Neural-network predictions for possibly hypothetical materials:

When La4Zn3SbTePd in P4/mmm is calculated with ML-DFT (r2SCAN), the resistivity ρ at 300 K is 95 μΩ·cm. When IrNdSi$_2$ in Cmcm, no. 63 is calculated with ML-DFT (r2SCAN), the resistivity ρ at 300 K is 30.8 μΩ·cm. We ran ML-DFT (r2SCAN) on InTi$_5$C$_4$ in P6$_3$/mmc, no. 194 and found that its resistivity ρ at 300 K is 18.3 μΩ·cm. We ran ML-DFT (r2SCAN) on Sn$_3$Rh$_4$Co$_2$Ti$_2$Li in P$\bar{3}$m1, no. 164 and found that its resistivity ρ at 300 K is 58 μΩ·cm. When MnNi$_2$SrAs in I4mm, no. 107 is calculated with ML-DFT (r2SCAN), the resistivity ρ at 300 K is 43.2 μΩ·cm. We ran ML-PBEsol with spin–orbit coupling on Bi$_2$NSi$_4$ in R$\bar{3}$m, no. 166 and found that its resistivity ρ at 300 K is 33.7 μΩ·cm. When Bi$_5$Te$_3$Pd$_3$Pt$_2$Se$_2$ in P4/mmm, no. 123 is calculated with ML-PBEsol with spin–orbit coupling, the resistivity ρ at 300 K is 57 μΩ·cm. When Co$_3$Nb$_2$Sc$_3$La$_2$Ge$_5$ in Fddd, no. 70 is calculated with ML-DFT (PBEsol), the resistivity ρ at 300 K is 144 μΩ·cm. We ran ML-DFT (r2SCAN) on La2RuRhB2N2 in P-4m2 and found that its resistivity ρ at 300 K is 23.9 μΩ·cm. We ran ML-DFT (r2SCAN) on In$_5$Pd$_3$Sm$_2$ in Ibam, no. 72 and found that its resistivity ρ at 300 K is 55 μΩ·cm. When AlMgLi$_2$ in F$\bar{4}$3m, no. 216 is calculated with ML-DFT (r2SCAN), the resistivity ρ at 300 K is 7.8 μΩ·cm. We ran ML-DFT (r2SCAN) on RuCu in Amm2, no. 38 and found that its resistivity ρ at 300 K is 14.1 μΩ·cm.